According to ML-r2SCAN+rVV10, the (001) surface of KAg2Bi2AuBr13 (P-1) has an estimated surface electronic gap of 0.38 eV.
At the ML-r2SCAN+U level, a (100)-oriented ZnTiF$_6$ surface (Fm$\bar{3}$m) shows an estimated surface electronic gap of 4.50 eV.
According to ML-r2SCAN+rVV10, a (010)-oriented Fr$_{10}$H$_{12}$I$_{10}$S$_8$ surface (P$\bar{1}$) has an estimated surface electronic gap of 3.26 eV.
According to ML-DFT-r2SCAN, a (31$\bar{1}$)-oriented Sr$_2$Cu$_2$ZrSe$_5$ surface (C2/m) has an estimated surface electronic gap of 0.12 eV.
According to ML-r2SCAN+rVV10, a (011)-oriented AlLaAuSe3 surface (Cmcm) has an estimated surface electronic gap of 0.84 eV.
According to ML-DFT-r2SCAN, a (100)-oriented Sr$_2$PRhO$_8$ surface (I4$_1$md) has an estimated surface electronic gap of 0.29 eV.
According to ML-DFT-r2SCAN, the (10-14) surface of Ge2InOsO6 (R-3m) has an estimated surface electronic gap of 0.35 eV.
At the ML-DFT-r2SCAN level, a (20$\bar{1}$)-oriented Sn$_3$O(OH)$_2$I$_2$ surface (C2/m) shows an estimated surface electronic gap of 2.23 eV.